Output of a DFT surrogate for possibly hypothetical materials

Pb(001) on ThO2(110) (fluorite structure) / ML-r2SCAN+rVV10 (remark: this method failed a lab check) / work of interfacial separation per unit area: 0.56 J m⁻²
Cr(110) on a LaGaO3(120) substrate / ML-r2SCAN+rVV10 (remark: this method failed a lab check) / work of interfacial separation per unit area: 2.25 J m⁻²